crystal	space group	theory	estimated minimum direct band gap [eV]
monoclinic Cs5P5Se2S3O10	Cm	ML-DFT-HSE06	4.52